Surrogate-model predictions

- magnesium oxide (space group Fm3̄m), Vac_O-Vac_O complex: ML-estimated HSE06 binding energy (positive if they attract) (Fermi level at mid-gap) -0.28 eV
- hafnium oxide (space group P2₁/c), As–vacancy pair moving on the O sublattice, monoclinic, singly positive: ML-estimated r2SCAN migration barrier 2.88 eV
- β-silicon nitride (space group P6₃/m), Fe_Si-Si_N complex: surrogate HSE06 (remark: shallow levels aren't counted) transition level above valence band (+1/0) 2.01 eV
- monoclinic ZrO2 (space group P21/c), F on O's site next to interstitial Mn: ML-HSE06 binding energy (positive if they attract) (between neutral defects) 0.91 eV